# Estimates from a network trained on simulations for materials that may not exist

Compound  Theory  Remark  Elastic modulus [GPa]
amorphous Ge15Si13As28Te44 (at.%)  ML-r2SCAN+rVV10  a learned potential made the glass  23.3
amorphous Co42Ta16La13B29 (at.%)  ML-DFT (r2SCAN)  a learned potential made the glass; the modulus is about 15% above a fully relaxed glass's  121